Compound	Symmetry	Method	DOS-weighted average phonon frequency ω_av [1/cm]
ScGa(AlO3)2	Pn-3m	ML-DFT (r2SCAN)	430
HfCo5Ni6Au	P42/nmc	ML-DFT (r2SCAN)	188
La2ZrO5	R3m	ML-DFT (r2SCAN)	292
BaRuOCl₄	Pbcm, no. 57	ML-DFT (r2SCAN)	212